Machine-learning estimates, not calculations

wurtzite zinc oxide, chromium hopping between interstitial positions, charge state 0 by ML-predicted DFT-HSE06 → migration barrier 0.96 eV
GeO2 [P42/mnm], N migration by the interstitial mechanism, rutile, charge +3 by ML-DFT-HSE06 → migration barrier 1.32 eV
quartz (silica) [P3<sub>2</sub>21, No. 154], defect pair of an aluminum atom occupying a silicon lattice site and a missing silicon atom by surrogate DFT-HSE06 → E<sub>bind</sub> (energy released on pairing) for n-type limit, E<sub>F</sub> = E<sub>c</sub> -2.17 eV
A-lanthanum oxide, defect pair of a bromine atom occupying an oxygen lattice site and a molybdenum atom occupying a lanthanum lattice site by surrogate DFT-HSE06 → E<sub>bind</sub> (energy released on pairing) for n-type limit, E<sub>F</sub> = E<sub>c</sub> 1.19 eV
zinc-blende GaAs [F-43m], Sn on Ga's site next to Sr on Ga's site by surrogate DFT-HSE06 → E<sub>bind</sub> (energy released on pairing) for (Sn<sub>Ga</sub>-Sr<sub>Ga</sub>)<sup>0</sup> from Sn<sub>Ga</sub><sup>+1</sup> + Sr<sub>Ga</sub><sup>-1</sup> 0.27 eV
monoclinic zirconia [P2<sub>1</sub>/c, No. 14], defect pair of a sulfur atom occupying an oxygen lattice site and cobalt at an interstitial site by ML-estimated DFT-HSE06 (remark: shallow levels aren't counted) → (+4/+2) charge transition level above the VBM 1.6 eV
monoclinic hafnium oxide [P2<sub>1</sub>/c, No. 14], defect pair of an iron atom occupying a hafnium lattice site and a missing hafnium atom by ML-DFT-HSE06 (remark: shallow levels aren't counted) → (−4/−5) charge transition level above the VBM 2.45 eV
HZO [Pc, No. 7], defect pair of a barium atom occupying a hafnium lattice site and a copper atom occupying a zirconium lattice site, an ordered alloy by ML-predicted DFT-HSE06 → E<sub>bind</sub> (energy released on pairing) for E<sub>F</sub> = E<sub>v</sub> + E<sub>g</sub>/2 0.07 eV
orthorhombic disilicon dinitride oxide, titanium hopping between interstitial positions, charge state +1 by estimated DFT-HSE06 → migration barrier 0.77 eV
fcc platinum, vacancy-assisted diffusion of substitutional tantalum on platinum sites by ML-predicted DFT-r2SCAN → migration barrier 1.35 eV
2H-aluminum nitride, defect pair of an iron atom occupying an aluminum lattice site and an indium atom occupying an aluminum lattice site by estimated DFT-HSE06 → E<sub>bind</sub> (energy released on pairing) for (Fe<sub>Al</sub>-In<sub>Al</sub>)<sup>-1</sup> from Fe<sub>Al</sub><sup>-1</sup> + In<sub>Al</sub><sup>0</sup> 0.03 eV
4H-silicon carbide, defect pair of the carbon self-interstitial and chlorine at an interstitial site by ML-predicted DFT-HSE06 (remark: shallow levels aren't counted) → (+2/+1) charge transition level above the VBM 0.4 eV